{"compound": "Au5Cu6In2Th7", "space_group": "R3, No. 146", "method": "ML-DFT (r2SCAN)", "predicted band gap [eV]": 0.0}
{"compound": "Zn2CaSr6Sb4As2(1 0 0) surface", "space_group": "P1, No. 1", "method": "ML-r2SCAN+rVV10", "ionization potential [eV]": 3.6}
{"compound": "Si covered by Si0.6Sc0.4O1.8", "method": "ML-r2SCAN with hybrid band edges", "remark": "a learned potential made the glass; this method failed a lab check", "electron barrier [eV]": 2.2}
{"compound": "AlB15Se16", "space_group": "Cm, No. 8", "method": "ML-DFT (r2SCAN)", "remark": "without LO-TO splitting", "highest zone-center phonon frequency [cm⁻¹]": 968}